Crystal  Symmetry  Case  Method  Remark  Result
ordered Si0.5Ge0.5Se0.5S1.5  I4_1cd  -  ML-r2SCAN  -  bulk modulus K 16.9 GPa
Se0.75S0.13Ga0.07Sb0.05 glass  -  -  ML-HSE06  a learned potential made the glass  estimated bandgap energy with band tails omitted 1.89 eV
Si0.48Mg0.33Al0.19O1.57 glass  -  -  ML-r²SCAN with HSE06's shift  a learned potential made the glass; this method failed a lab check  estimated Tauc gap energy ET 6.00 eV
P-3m1 ZrS2(0001) on Fdd2 TiP2S6(100)  -  -  ML-r²SCAN+rVV10  this method failed a lab check  ideal work of separation (W_sep) 0.16 J/m²
WSr2(110)  Fm-3m  -  ML-r2SCAN  -  surface energy 0.44 J/m²
In6Ba5O14  Cmc2_1  -  ML-r²SCANh  -  ε(0) 14.0
SrTeO4  C2/c  -  ML-r2SCAN  -  hole effective mass 3.4 mₑ
Zr2SrN2S2  Amm2  nitrogen-site vacancy (V(N))  ML-r²SCAN with HSE06 band edges  further charges may be stable  (+/0) CTL above the VBM 2.31 eV
K2Te3(201)  Pnma  from the bulk band edges  ML-r²SCAN+rVV10  -  valence band maximum below the vacuum level 4.17 eV
Fe2Ba2Br  P6_3/mmc  -  ML-r2SCAN  -  shear modulus 14.0 GPa
Zr0.76Ba0.21Ti0.03O1.79 glass  -  -  ML-r²SCAN+rVV10  a learned potential made the glass  formation energy per atom (E_form) -3.60 eV per atom
RuSrF6  Fm-3m  -  ML-HSE06  -  estimated band-gap energy 2.60 eV